Crystal  Space group  System  Theory  Remark  Result
Ba3AlN3  P-1  La on Ba's site  ML-r²SCAN with HSE06 band edges  further charges may be stable  (0/+1) thermodynamic transition level above the valence band edge 1.89 eV
β-Al0.5In0.5GaO3/β-Al1.5Ga0.5O3 on β-In0.5Ga1.5O3(010)  -  -  an ML model of a dielectric-dependent hybrid+SOC  this method failed a lab check  E$_v$(β-Al$_{0.5}$In$_{0.5}$GaO$_3$) - E$_v$(β-Al$_{1.5}$Ga$_{0.5}$O$_3$) 0.29 eV